orthorhombic Ti2Ni3Pd3 in Pmmm / ML-r²SCAN / highest plasma frequency 2.48 eV
monoclinic Ca2PdGa in P2_1/m / ML-r²SCAN / highest plasma frequency 5.10 eV
tetragonal CaLaTi2Sn2 in I4_1/amd / ML-r²SCAN / highest plasma frequency 2.04 eV
Ti4Re3Ni in P4/mmm / ML-r²SCAN / highest plasma frequency 5.06 eV
Y18Si4As7P in Immm / ML-r²SCAN / highest plasma frequency 1.83 eV
trigonal Ba6ScGeAs2O10 in P-3m1 / ML-r²SCAN / highest plasma frequency 2.27 eV
orthorhombic TbZn2Si in Pnma / ML-r²SCAN / highest plasma frequency 3.92 eV
monoclinic Pr2Co5B4 in C2/m / ML-r²SCAN / highest plasma frequency 2.77 eV
hexagonal chromium(II) telluride in P6_3/mmc / ML-r²SCAN / highest plasma frequency 3.45 eV
monoclinic TiNbAu2 in Pm / ML-r²SCAN / highest plasma frequency 4.68 eV
monoclinic Rh3GeB in C2/m / ML-r²SCAN / highest plasma frequency 3.88 eV
PdZn11Ir in C2/m / ML-r²SCAN / highest plasma frequency 6.03 eV
trigonal Mg2ZrSb2 in P-3m1 / ML-r²SCAN / highest plasma frequency 3.66 eV
GeCu2 in P63/mmc / ML-r²SCAN / highest plasma frequency 7.36 eV
hexagonal TbPdTl in P-62m / ML-r²SCAN / highest plasma frequency 4.55 eV
rhombohedral La3UVSiP in R-3 / ML-r²SCAN+rVV10 / highest plasma frequency 1.81 eV
monoclinic Y6Al2Ga3CuSi4 in Cm / ML-r²SCAN / highest plasma frequency 3.05 eV
trigonal La5Al5NiPb3Au in P3m1 / ML-r²SCAN / highest plasma frequency 2.25 eV
orthorhombic HfNi2Pt in Cmcm / ML-r²SCAN / highest plasma frequency 2.64 eV
Y4Ge2AsTe in P2/m / ML-r²SCAN+rVV10 / highest plasma frequency 3.23 eV
orthorhombic HfCoRhCu in Pmmm / ML-r²SCAN / highest plasma frequency 3.90 eV
tetragonal MnZr2Ni3 in P4/mmm / ML-r²SCAN / highest plasma frequency 4.71 eV
orthorhombic CaHfRh in Pnma / ML-r²SCAN / highest plasma frequency 3.15 eV
orthorhombic Ba4PdBi8 in Pmm2 / ML-r²SCAN+rVV10 / highest plasma frequency 4.29 eV